# Machine-learning estimates (not calculations)

ML-r²SCAN predicts that Na3LaTa4O12F2 (R-3m, #166) has a r2SCAN-calculated ε_inf of 4.11.
ML-PBEsol predicts that BeGaInHfO6 (P21) has an optical dielectric constant of 4.63.
ML-r²SCAN predicts that SrNb2O6 (C2/c, #15) has a r2SCAN-calculated ε_inf of 4.53.
ML-r²SCAN and r²SCAN+rVV10 gives GeSb4Te6Se (P-3m1, #164) an optical dielectric constant of 31.7.
ML-r²SCAN gives La2PoF4 (R-3m, #166) an optical dielectric constant of 5.09.
ML-r²SCAN+U and HSE06 predicts that MgFe4Ni4Pt9O26 (P-1) has an optical dielectric constant of 6.98.
ML-r²SCAN gives RbAgHfTe3 (P21/m, #11) a r2SCAN-calculated ε_inf of 8.3.
ML-r²SCAN predicts that HfTa2O7 (P21/c, #14) has an optical dielectric constant of 4.88.
ML-r²SCAN+rVV10 and HSE06 gives C12H14N10O (P-1, #2) an optical dielectric constant of 2.96.
ML-r²SCAN+U and HSE06 predicts that Ba3CrSn2O9 (C2/m, #12) has an optical dielectric constant of 4.73.
ML-r²SCAN and r²SCAN+rVV10 gives CdGaAlSiAs4 (Pc, #7) an optical dielectric constant of 10.3.
ML-r²SCANh gives BaAl2S4 (Fddd, #70) an optical dielectric constant of 4.04.